Approximate values from a learned model (not simulated directly)

Calculations on Mg3NiCo2Sn3 (P-62m) with ML-r2SCAN yield a formation energy E_f calculated with spin–orbit coupling (SOC) of -0.1 eV/atom.

Calculations on Sr7AgSb2S2 (I4/mmm) with ML-r2SCAN+rVV10 yield a formation energy E_f calculated with spin–orbit coupling (SOC) of -1.3 eV/atom.

Calculations on Na3TlPu2Se6 (C2/m) with ML-r2SCAN+rVV10 yield a formation energy E_f calculated with spin–orbit coupling (SOC) of -1.4 eV/atom.

Calculations on Y2Ta3Rh (C2/m) with ML-r2SCAN yield a formation energy E_f calculated with spin–orbit coupling (SOC) of -0.2 eV/atom.

Calculations on Ag8Rh2Mg (Cm) with ML-r2SCAN yield a formation energy E_f calculated with spin–orbit coupling (SOC) of 0.0 eV/atom.

With ML-r2SCAN, we obtain for HfTi3Ir2 (P-3m1) a formation energy E_f calculated with spin–orbit coupling (SOC) of -0.8 eV/atom.

With ML-r2SCAN, we obtain for Sr2PtCu (P2_1/m) a formation energy E_f calculated with spin–orbit coupling (SOC) of -0.5 eV/atom.

Calculations on Ca2SeAu (P2_1/m) with ML-r2SCAN yield a formation energy E_f calculated with spin–orbit coupling (SOC) of -1.4 eV/atom.